According to ML-DFT-PBEsol, BeSi14Ni8P (space group P4/mmm) has an electronic DOS g(EF) of 0.240 per eV per atom. According to ML-DFT-r2SCAN, Sr3Sc4Si4 (strontium scandium silicide) (space group Immm) has an average volume per atom of 25.4 Å³/atom. According to ML-DFT-r2SCAN, Cr3CaS8 (chromium calcium sulfide) (space group R-3m) has an average volume per atom of 19.9 Å³/atom. At the ML-r²SCAN+rVV10 with HSE06 band edges level, a Pm-3m VTc (110) contact to R-3m Sb2Te3 (0001) (remark: this method failed a lab check) shows a φBp of 0.39 eV. At the ML-DFT-r2SCAN level, Y8Sn4IrPt intermetallic (space group Amm2) shows a ħω of the lowest plasmon of 13.4 eV. According to ML-r²SCAN+rVV10, Cr2Te5 (chromium telluride) (space group R-3c) has a cohesive energy (E_coh) of 3.10 eV/atom. According to ML-DFT-r2SCAN, TaTi12Be2N18 (tantalum titanium beryllium nitride) (space group P-1) has an electronic DOS g(EF) of 0.188 per eV per atom. At the ML-DFT-r2SCAN level, LaAsO4 (space group P3121) shows a frequency of the highest longitudinal optical (LO) mode at the Γ point of 900 cm^-1. According to ML-DFT-HSE06, C12H8AgMo2O4 (space group P21/c) has a predicted minimum vertical gap between the valence and conduction bands of 2.33 eV. According to ML-DFT-r2SCAN, VRuRhGa (space group F-43m) has a transport spin polarization Pt of 91 %. According to ML-r²SCAN+rVV10 shifted to the HSE06 gap, Ba3Dy2Ag2O5Te2 (space group I4/mmm) has a νd of 12.0. According to ML-DFT-r2SCAN, BaMg4Si2 (space group P42/mnm) has a reflectivity (633 nm) of 54.8 %. According to ML-DFT-PBEsol, HfIr6GaB (space group F-43m) has a density of 18.8 g/cm3. According to ML-DFT-r2SCAN, Mg2ZrSc9 intermetallic (space group R-3m) has an imaginary part of the interband dielectric function at 0.5 eV of 72. According to ML-DFT-r2SCAN, ordered Zn0.5Cd0.5O (space group Pmmn) has a Frohlich coupling strength for holes of 2.60. At the ML-DFT-r2SCAN level, La2RuAl3 (space group R-3m) shows a shear sound velocity of 2.66 km s⁻¹.